monoclinic Mn5Si3O12 [Cc] by ML-r2SCAN+U and HSE06 -> highest shear-mode piezoelectric charge coefficient 5.3 pC/N
tetragonal La2Ag2O2TeSe [P4mm] by ML-r²SCAN -> highest shear-mode piezoelectric charge coefficient 3.5 pC/N
triclinic Ta2Co2CuAgSb2O14 [P1] by ML-r2SCAN+U and HSE06 -> highest shear-mode piezoelectric charge coefficient 12.6 pC/N
monoclinic K2Ag4Cl6F3 [Cc] by ML-PBEsol+U -> highest shear-mode piezoelectric charge coefficient 15.3 pC/N
tetragonal ZnCuGeO4 [P4122] by ML-r2SCAN+U and HSE06 -> highest shear-mode piezoelectric charge coefficient 0.278 pC/N
rhombohedral Ca2BSbO6 [R3] by ML-r²SCAN -> highest shear-mode piezoelectric charge coefficient 18.2 pC/N
orthorhombic CdBeTe2 [Pna21] by ML-r²SCAN -> highest shear-mode piezoelectric charge coefficient 2.32 pC/N
Bi2CuScO6 [R3] by ML-r2SCAN+U and HSE06 -> highest shear-mode piezoelectric charge coefficient 58 pC/N
trigonal MgMnIrO6 [P312] by ML-r2SCAN+U and HSE06 -> highest shear-mode piezoelectric charge coefficient 3.5 pC/N
orthorhombic Al2Cd3GaCu3Te9 [Pmn21] by ML-r2SCAN+rVV10 and r2SCAN -> highest shear-mode piezoelectric charge coefficient 2.28 pC/N
SrPdSi3O9 [P-6c2] by ML-r²SCAN -> highest shear-mode piezoelectric charge coefficient 0.98 pC/N
In7ScP8 [F-43m] by ML-r2SCAN+rVV10 and r2SCAN -> highest shear-mode piezoelectric charge coefficient 0.99 pC/N
monoclinic AgCd2BiSe2S2 [Cm] by ML-r2SCAN+rVV10 and r2SCAN -> highest shear-mode piezoelectric charge coefficient 33.4 pC/N
trigonal Sr3Zr2Te3Ru3O24 [P31] by ML-r2SCAN and HSE06 -> highest shear-mode piezoelectric charge coefficient 14.9 pC/N
tetragonal Zr3Ti4Zn3Co3O19 [P4122] by ML-r2SCAN+U and HSE06 -> highest shear-mode piezoelectric charge coefficient 0.76 pC/N
monoclinic CaV2F12 [C2] by ML-r2SCAN+rVV10 and r2SCAN -> highest shear-mode piezoelectric charge coefficient 12.4 pC/N